* C22H32NiO4P2Se4 in P-1: ML-HSE06 hybrid DFT predicted band gap 3.06 eV
* BiScO3/KTa0.5Nb0.5O3 on PbSnO3(001): an ML model of a dielectric-dependent hybrid+SOC (remark: this method failed a lab check) hole barrier from the first layer into the second 0.48 eV
* CdRe in contact with a-Al2O3: ML-r2SCAN meta-GGA (remark: a learned potential made the glass; this method failed a lab check) effective work function 3.90 eV
* Na2AgGa2 in I41/amd, (001) surface: an ML model of the study of adsorption in HSE06 (starting from r2SCAN+rVV10's structures) adsorption energy of COOH by HSE06 -0.92 eV
* LaScO3 (001)/BeTe (110) heterointerface: ML-r2SCAN+rVV10 with HSE06 band edges valence offset (film less substrate) -3.07 eV
* β-Al0.25In0.25Ga1.5O3–β-AlIn0.25Ga0.75O3 heterointerface, pseudomorphic on β-Al0.5Ga1.5O3(001): an ML model of a dielectric-dependent hybrid+SOC (remark: this method failed a lab check) hole barrier from the first layer into the second 0.16 eV
* amorphous As78Si22: ML-r2SCAN meta-GGA (remark: a learned potential made the glass) static dielectric constant 12.3
* amorphous Hf0.57La0.39Ti0.04O1.805: ML-r2SCAN+rVV10 (remark: a learned potential made the glass) density 7.87 g/cm³
* Si3Ge (110) [diamond structure (100)]/Ba2CaWO6 (001) heterointerface: ML-r2SCAN+rVV10 with HSE06 band edges valence offset (film less substrate) 3.35 eV
* amorphous Ge39Se17Te44: ML-r2SCAN+rVV10 (remark: a learned potential made the glass) Young's modulus 23.1 GPa
* AlCo2Cr2Nd2Ta in P-42m, (001) slab: ML-RPBE adsorption energy of OH by RPBE -1.70 eV
* As3O14Sr4V in P1: ML-r2SCAN+U shear modulus 32.2 GPa
* MgSiGe2As4 in I-4: ML-r2SCAN+rVV10 bulk modulus 62 GPa
* BiF5Sr in C2/c: ML-r2SCAN meta-GGA hole mass 2.41 m_e
* BGe2 in Pnnm, migration of the Ge interstitial, path: the easiest: ML-r2SCAN on a learned potential's paths migration barrier 0.24 eV
* PbO2 (lead dioxide) in P42/mnm, O vacancy (V_O), in the growth that favours it most: ML-r2SCAN with HSE06 band edges (remark: further charges may be stable) formation energy with Fermi level in mid gap -0.23 eV
* In4SnS7 in Pc: ML-r2SCAN meta-GGA electronic permittivity by r2SCAN 5.66
* single-layer WS2/Y (0001): ML-r2SCAN+rVV10 with HSE06 band edges (remark: this method failed a lab check) electron barrier 0.57 eV
* OSe15V16 in Fmm2, C-on-O substitution (C_O): ML-r2SCAN with HSE06 band edges (remark: further charges may be stable) transition level above valence band (0/-1) 0.75 eV
* Sc2Ti4Ga3Si3Mo4 in I4/mcm, (101) surface: ML-r2SCAN meta-GGA work function 3.95 eV
* BeHg3S4 in C2/c: ML-r2SCAN+rVV10 mean lattice thermal conductivity with one isotope of each element at 300 K by the Boltzmann equation in r2SCAN 0.53 W/(m K)
* Lu2Ge2O7 in C2/m: ML-r2SCAN+rVV10 shear modulus 55 GPa
* Mg2Au2In in P4/mbm: ML-r2SCAN meta-GGA plasma frequency 6.85 eV
* Ir (iridium) in Fm-3m, dilute limit of W doping: ML-r2SCAN meta-GGA heat of solution from its element -1.21 eV